Rough figures, taken from calculations and perturbed at random

monoclinic Ga2O3, nearest-neighbor pair of an extra, interstitial Li atom and a Be_Ga substitution | approximate HSE06 | +1/0 level, VBM-referenced 0.5 eV
ZB GaAs, first-neighbour pair formed by one N atom in place of a host As atom and the Si_Ga substitutional defect | approximate HSE06 | pair binding energy at total charge -1 0.05 eV